Estimates from a network trained on simulations for materials that may not exist (not first-principles results):

Calculations on Ca3Pd4 [R-3, no. 148] with ML-r²SCAN yield a L* (CIELAB colour) of 75.8.

Calculations on ordered Y2BiTe0.5Se0.5 [P2/m, no. 10] with ML-r2SCAN+rVV10 yield an ε″ (interband, 0.5 eV) of 11.7.